Neural-network predictions for known or invented materials:

| Formula | Space group | System | Theory | Remark | Charge-state transition level (+/0) referenced to the VBM [eV] |
|---|---|---|---|---|---|
| cesium lead tantalum oxide Cs$_{2}$PbTa$_{2}$O$_{7}$ | Imm2 | $\mathrm{Vac_{Cs}}$ defect | ML-DD-RSH-CAM | further charges may be stable | 0.94 |